ML-r2SCAN predicts that tetragonal Ag1 Re3 Rh2 (space group I4mm) has a resistivity times mean free path of 10 ×10⁻¹⁶ Ω m².

ML-r2SCAN gives monoclinic Au1 Sb6 Zn5 (space group P2/m) a resistivity times mean free path of 22 ×10⁻¹⁶ Ω m².

ML-r2SCAN gives monoclinic Al2 Au8 Nb1 (space group C2/m) a resistivity times mean free path of 18 ×10⁻¹⁶ Ω m².

ML-r2SCAN predicts that orthorhombic Al3 Mn4 Y2 (space group Fmmm) has a resistivity times mean free path of 26 ×10⁻¹⁶ Ω m².

ML-r2SCAN predicts that cubic Al1 Pt1 Ta6 (space group Pm-3) has a resistivity times mean free path of 13 ×10⁻¹⁶ Ω m².

ML-r2SCAN gives hexagonal B2 Pd1 (space group P63/mmc) a resistivity times mean free path of 11 ×10⁻¹⁶ Ω m².

ML-r2SCAN predicts that CaNb2H11 (space group Ibam) has a resistivity times mean free path of 50 ×10⁻¹⁶ Ω m².

ML-r2SCAN gives Sm2Nb3Al9 (space group Cmcm) a resistivity times mean free path of 31 ×10⁻¹⁶ Ω m².

ML-r2SCAN gives tetragonal Ca1 I1 N1 Ni1 (space group P4/nmm) a resistivity times mean free path of 52 ×10⁻¹⁶ Ω m².

ML-r2SCAN gives GdRh4In (space group Pnma) a resistivity times mean free path of 16 ×10⁻¹⁶ Ω m².

ML-r2SCAN+rVV10 gives tetragonal Ba1 Fe1 P1 (space group P4/nmm) a resistivity times mean free path of 42 ×10⁻¹⁶ Ω m².

ML-r2SCAN+U predicts that Bi2NiSO8 (space group Cmmm) has a resistivity times mean free path of 52 ×10⁻¹⁶ Ω m².

ML-r2SCAN gives orthorhombic Al3 Ge1 P4 Sr2 (space group C222) a resistivity times mean free path of 41 ×10⁻¹⁶ Ω m².

ML-r2SCAN predicts that tetragonal Nb1 Ni15 Sn4 (space group P4/mmm) has a resistivity times mean free path of 42 ×10⁻¹⁶ Ω m².

ML-r2SCAN predicts that HfPdSb (space group P63/mmc) has a resistivity times mean free path of 32 ×10⁻¹⁶ Ω m².

ML-r2SCAN gives monoclinic Au4 Ga1 In2 Rh12 Ti2 (space group C2) a resistivity times mean free path of 17 ×10⁻¹⁶ Ω m².